Surrogate-model predictions for known or invented materials (not simulated directly):

compound  space group  case  method  result
In3PS3  Cmc2_1, no. 36  temperature: 300  ML-r2SCAN+rVV10  mean lattice thermal conductivity with one isotope of each element at 300 K by the Boltzmann equation in r2SCAN 4 W/(m K)
B6O5F  C2/m, no. 12  evaluated at temperature T = 300 K  ML-r2SCAN  isotopically pure lattice thermal conductivity 12 W/(m K)
C16H16N2  P2_1/c, no. 14  evaluated at temperature T = 300 K  ML-r2SCAN  isotopically pure lattice thermal conductivity 1.7 W/(m K)
CaHfNi2Sb2  I-42d, no. 122  evaluated at temperature T = 300 K  ML-r2SCAN+rVV10  isotopically pure lattice thermal conductivity 6 W/(m K)